Crystal  Space group  System  Theory  Remark  Result
Pb$_{16}$Zr$_{15}$MoO$_{48}$  P1  aluminum replacing oxygen (AlO)  ML-DD-RSH-CAM  further charges may be stable  acceptor ionization energy (0/-) 1.71 eV
Ni$_3$InSb$_2$  I4/mmm  -  ML-DFT-r2SCAN  -  shear modulus 48.0 GPa
Sr$_6$TeS$_5$  C2/m  lithium replacing strontium (LiSr)  ML-r²SCAN+rVV10 with HSE06 band edges  further charges may be stable  acceptor ionization energy (0/-) 0.53 eV
CrOBr bilayer  -  -  ML-r²SCAN+rVV10  this method failed a lab check  separation energy per unit area 0.251 J/m^2
Sn$_6$Sb$_2$P$_4$O$_{15}$  Cmce  -  ML-r²SCAN+rVV10  -  formation energy per atom -1.79 eV/atom
Hf$_{0.74}$Ga$_{0.26}$O$_{0.748}$N$_{0.748}$ glass  -  -  ML-r²SCAN+rVV10  a learned potential made the glass  elastic modulus (E) 154 GPa
KNb$_{0.5}$Ta$_{0.5}$O$_3$/PbGe$_{0.75}$Zr$_{0.25}$O$_3$ heterojunction (substrate: SrTiO$_3$(001))  -  -  an ML model of a dielectric-dependent hybrid + spin-orbit coupling  this method failed a lab check  band offset CBM(second layer) − CBM(first layer) 0.69 eV
HgZn2Se3  Cc  La on Hg's site  ML-r²SCAN+rVV10 with HSE06 band edges  further charges may be stable  (+/0) level relative to the valence band maximum 1.41 eV
Co6SiP2  I4/mmm  -  ML-r²SCAN+rVV10  -  bulk modulus B$_0$ 234 GPa
Ca$_3$Y$_2$VO$_6$  Cmcm  -  ML-r²SCAN+U  -  predicted energy band gap 1.06 eV
Y$_2$AlGe$_2$  Immm  (Y_Al + Al_Y) defect complex, charge: 0  ML-DFT-r2SCAN  -  formation energy of a close antisite pair 2.31 eV
HgRuF$_6$  P-1  (01-2) facet, from the bulk band edges  ML-DFT-HSE06  -  E$_{vac}$ − E$_{VBM}$ 8.57 eV